Estimated by a model fitted to DFT

estimated r²SCAN+rVV10 gives the monoclinic Pd7Se2(10-1)/tetragonal NiSi3P4(100) interface (remark: this method failed a lab check: work of separation) a work of separation of 2.71 J/m².

estimated r²SCAN+rVV10 predicts that Fdd2 Sr3As4(110) on Pnma Mg2SiO4(101) has a work of separation of 1.43 J/m².

estimated r²SCAN+rVV10 predicts that the orthorhombic V2B3(010)/orthorhombic LaLuO3(100) interface (remark: this method failed a lab check: work of separation) has a work of separation of 2.03 J/m².

estimated r²SCAN+rVV10 predicts that I-42d CdGeAs2(100) on P-4m2 AlInP2(100) [zincblende (110)] has a work of separation of 0.85 J/m².

estimated r²SCAN+rVV10 gives Pm-3m VTc(111) on I-42d AgAlTe2(110) (remark: this method failed a lab check: work of separation) a work of separation of 2.45 J/m².

estimated r²SCAN+rVV10 predicts that the tetragonal SrGa4(112)/cubic SrTl(100) interface has a work of separation of 1.3 J/m².

estimated r²SCAN+rVV10 predicts that I4/mcm Ba3TiS5(001) on Fm-3m MgSe(100) has a work of separation of 0.53 J/m².

estimated r²SCAN+rVV10 predicts that the orthorhombic VB(010)/rhombohedral Bi(0001) interface has a work of separation of 2.09 J/m².

estimated r²SCAN+rVV10 predicts that the hexagonal Pt2Si3(10-10)/cubic Co3O4(100) interface (remark: this method failed a lab check: work of separation) has a work of separation of 3.29 J/m².

estimated r²SCAN+rVV10 gives the orthorhombic Ti9Se2(010)/orthorhombic ZrGe2(010) interface a work of separation of 2.36 J/m².

estimated r²SCAN+rVV10 gives the hexagonal Dy(10-11)/cubic PrMg2(111) interface a work of separation of 2.09 J/m².

estimated r²SCAN+rVV10 gives the cubic ThN(111)/tetragonal FePt(001) interface a work of separation of 4.32 J/m².

estimated r²SCAN+rVV10 gives the rhombohedral Y2C(0001)/tetragonal RuO2(100) interface a work of separation of 5.08 J/m².

estimated r²SCAN+rVV10 predicts that the tetragonal FePt(100)/tetragonal NbGa3(112) interface has a work of separation of 3.75 J/m².

estimated r²SCAN+rVV10 gives the cubic CuCl(111)A/tetragonal BaSe3(100) interface a work of separation of 0.96 J/m².

estimated r²SCAN+rVV10 gives a film of Ca(001) on LiGaO2(100) (remark: this method failed a lab check: a work of adhesion's change between two substrates) a work of separation of 2.37 J/m².

estimated r²SCAN+rVV10 gives the hexagonal Zr(10-11)/hexagonal MnAs(10-10) interface a work of separation of 3.17 J/m².

estimated r²SCAN+rVV10 predicts that P6/mmm TiB2(0001) on Fm-3m InTe(100) has a work of separation of 2.92 J/m².

estimated r²SCAN+rVV10 gives P6/mmm LaZn5(10-10) on Pbam Y4C5(010) a work of separation of 2.24 J/m².

estimated r²SCAN+rVV10 gives the cubic YB6(110)/hexagonal TaS2(0001) interface a work of separation of 1.58 J/m².

estimated r²SCAN+rVV10 predicts that a film of CoAl(110) on Mo5Si3(101) (remark: this method has passed no lab check, and failed one on pairs that react) has a work of separation of 3.99 J/m².

estimated r²SCAN+rVV10 predicts that Pm-3m YMg(100) on P63/mmc MgMoN2(0001) (remark: this method failed a lab check: work of separation) has a work of separation of 2.44 J/m².

estimated r²SCAN+rVV10 predicts that the rhombohedral GeTe(11-20)/monoclinic Cu2SiS3(010) interface has a work of separation of 0.37 J/m².

estimated r²SCAN+rVV10 gives Ca(001) on Si3N4(10−10) (β-silicon nitride structure) (remark: this method failed its lab check) a work of separation of 2.04 J/m².

estimated r²SCAN+rVV10 predicts that P-3m1 Co2AlSi2(11-20) on P213 RuSi(110) (remark: this method failed a lab check: work of separation) has a work of separation of 3.99 J/m².

estimated r²SCAN+rVV10 gives the orthorhombic CaSO4(100)/tetragonal YVO4(100) interface a work of separation of 1.19 J/m².

estimated r²SCAN+rVV10 gives a film of Sb(0001) on Pt-ended PtCoO2(0001) (remark: this method has passed no lab check, and failed one on pairs that react) a work of separation of 2.87 J/m².

estimated r²SCAN+rVV10 gives the cubic Ir(111)/orthorhombic TiGe2(010) interface a work of separation of 4.05 J/m².

estimated r²SCAN+rVV10 gives a film of CuZn(110) on ScN(001) (remark: this method failed its lab check) a work of separation of 1.24 J/m².

estimated r²SCAN+rVV10 gives R-3m RbSmO2(10-11) on P-3m1 SnS2(0001) a work of separation of 0.45 J/m².

estimated r²SCAN+rVV10 predicts that the tetragonal TaP(001)/orthorhombic NiSb2(110) interface has a work of separation of 3.58 J/m².

estimated r²SCAN+rVV10 gives the orthorhombic Gd3NbO7(010)/tetragonal BaO2(001) interface a work of separation of 0.72 J/m².